Surrogate-model predictions

| crystal | theory | remark | work of separation [J m-2] |
|---|---|---|---|
| CuAu (101) (P4/mmm) grown on Ru2B3 (10-12) (P63/mmc) | ML-predicted r²SCAN+rVV10 | - | 3.32 |
| La (0001) (P63/mmc) grown on Xe (111) (Fm-3m) | ML-predicted r²SCAN+rVV10 | this method failed a lab check: work of separation | 0.14 |
| Pm-3m ScAl3(110) on Fm-3m Li2O(111) | ML-predicted r²SCAN+rVV10 | this method failed a lab check: work of separation | 0.95 |
| SiO2 (101) (P41212) grown on MnF2 (100) (P42/mnm) | ML-predicted r²SCAN+rVV10 | - | 1.83 |
| AcH2 (111) (Fm-3m) grown on InSe (0001) (P-6m2) | ML-predicted r²SCAN+rVV10 | this method failed a lab check: work of separation | 1.3 |
| TaSi2 (0001) (P6422) grown on BaZnOS (011) (Cmcm) | ML-predicted r²SCAN+rVV10 | this method failed a lab check: work of separation | 1.27 |
| SrSn2As2 (0001) (R-3m) grown on Ti5Al2C3 (0001) (R-3m) | ML-predicted r²SCAN+rVV10 | - | 1.99 |
| Pm-3m ScPt3(111) on Pmmn TaNi3(001) | ML-predicted r²SCAN+rVV10 | - | 4.22 |
| TiC (100) (Fm-3m) grown on HfPdSn (100) (F-43m) | ML-predicted r²SCAN+rVV10 | this method failed a lab check: work of separation | 2.43 |
| SrSn2As2 (0001) (R-3m) grown on Cu (111) (Fm-3m) | ML-predicted r²SCAN+rVV10 | - | 1.35 |
| CuS (0001) (P63/mmc) grown on SrPd2 (110) (Fd-3m) | ML-predicted r²SCAN+rVV10 | - | 1.99 |
| Fm-3m ScS(100) on Pm-3m AuZn(111) | ML-predicted r²SCAN+rVV10 | - | 1.39 |
| Fddd SrN6(001) on P63mc GaN(0001)B | ML-predicted r²SCAN+rVV10 | - | 0.95 |
| SrAg5 (0001) (P6/mmm) grown on InF3 (11-20) (R-3c) | ML-predicted r²SCAN+rVV10 | this method failed a lab check: work of separation | 1.85 |
| LaH2 (111) (Fm-3m) grown on CdCN2 (01-12) (R-3m) | ML-predicted r²SCAN+rVV10 | this method failed a lab check: work of separation | 1.2 |
| MoO2 (100) (P42/mnm) grown on Li2ZrF6 (10-10) (P-31m) | ML-predicted r²SCAN+rVV10 | this method failed a lab check: work of separation | 0.38 |
| YRh2 (110) (Fd-3m) grown on CuTe (001) (Pmmn) | ML-predicted r²SCAN+rVV10 | - | 1.64 |
| BeO (11-20) (P63mc) grown on CdP2 (010) (Pna21) | ML-predicted r²SCAN+rVV10 | - | 0.29 |
| ZrRh3 (100) (Pm-3m) grown on CsCl (110) (Pm-3m) | ML-predicted r²SCAN+rVV10 | this method failed a lab check: work of separation | 0.7 |
| P21/c MoO2(10-1) on R-3 ZnPdF6(0001) | ML-predicted r²SCAN+rVV10 | this method failed a lab check: work of separation | 1.01 |
| TaSi2 (10-10) (P6422) grown on Pd3B (001) (Pnma) | ML-predicted r²SCAN+rVV10 | - | 3.38 |
| Pt2B (0001) (P63/mmc) grown on CaAg (001) (Cmcm) | ML-predicted r²SCAN+rVV10 | - | 2.92 |
| Pb(111) on Ta-ended TaN(0001) (ε-TaN structure) | ML-predicted r²SCAN+rVV10 | this method has passed no lab check, and failed one on pairs that react | 3.27 |
| NbRh3 (111) (Pm-3m) grown on CuAl2 (110) (I4/mcm) | ML-predicted r²SCAN+rVV10 | - | 4.69 |
| P-3m1 PtSe2(0001) on I41/amd Sn(101) | ML-predicted r²SCAN+rVV10 | - | 0.6 |
| P63/mmc Pr(0001) on I4/mmm WSi2(001) | ML-predicted r²SCAN+rVV10 | - | 3.5 |
| Fm-3m NiSi2(110) on Pnma YAlO3(100) | ML-predicted r²SCAN+rVV10 | this method failed a lab check: work of separation | 1.39 |
| LaGa2 (0001) (P6/mmm) grown on Pt (111) (Fm-3m) | ML-predicted r²SCAN+rVV10 | - | 4.2 |
| Li2Te (111) (Fm-3m) grown on Mg2Sn (111) (Fm-3m) | ML-predicted r²SCAN+rVV10 | - | 0.89 |
| Pm-3m ScPt3(110) on P-3m1 Ba3MgNb2O9(11-20) | ML-predicted r²SCAN+rVV10 | this method failed a lab check: work of separation | 1.67 |
| Hf (0001) (P63/mmc) grown on InP (111)B (F-43m) | ML-predicted r²SCAN+rVV10 | this method failed a lab check: work of separation | 3.25 |
| ThSe (100) (Fm-3m) grown on Ti3Al (10-10) (P63/mmc) | ML-predicted r²SCAN+rVV10 | - | 2.24 |